At the ML-DFT (r2SCAN) level, a (0001) slab of Al1 Ba1 Th1 (No. 166) shows a tensile surface stress averaged over directions of 0.44 N/m.

According to ML-DFT (r2SCAN), Sc3ZnSi3 (Pnma) has an interband ε2 (1.5 eV) of 19.9.

At the ML-DFT (r2SCAN) level, Co1 Cu7 (No. 225) shows a reflectance (550 nm) of 70.4 %.

At the ML-r2SCAN+rVV10 level, O20 Sc1 Sn2 Sr4 Y7 (No. 15) shows a formation energy with spin-orbit coupling of -3.38 eV/atom.

At the ML-r2SCAN+rVV10 shifted to the HSE06 gap level, Tl8At2Br3Cl3 (P-3) shows an efficiency of an ideal solar cell 0.5 μm thick by direct absorption of 8.1 %.

According to ML-r2SCAN shifted to the HSE06 gap, HgNbSeO6 (C2) has an estimated onset above band gap of 0.251 eV.

At the ML-r2SCAN+U level, Co1 Cs4 O6 Pd1 (No. 38) shows a largest atomic moment of 2.76 μB.

At the ML-DFT (r2SCAN) level, Tl4S3 (Pnma) shows a Young's modulus of 25.8 GPa.

At the ML-DFT (r2SCAN) level, Ir3 Ni1 Zn4 (No. 139) shows a plasmonic quality −ε1/ε2 at 633 nm of 0.22.

At the ML-r2SCAN+rVV10 level, Cd2 Cl1 F1 H2 O2 (No. 26) shows a highest longitudinal phonon frequency at gamma of 3778 cm-1.

According to ML-r2SCAN+rVV10, Y6CrPr5 (C2/m) has a states at the Fermi level of 1.07 per eV per atom.

According to ML-r2SCAN+U, Fe2 Mn1 O24 P6 Te2 (No. 148) has a highest phonon frequency of 1267 cm-1.